Rough figures, taken from calculations and perturbed at random

Formula & System & Functional & Remark & Migration barrier (in all three dimensions) [eV] \\
\hline
Si & S_Si-V_Si pair, q = 0, diamond-cubic & approximate r2SCAN & By r2SCAN's final energies the form with 2 unpaired electrons is 0.03 eV lower, but its own barrier failed a test; By HSE06's final energies the form with 2 unpaired electrons is 0.12 eV lower, but its own barrier failed a test & 2.45 \\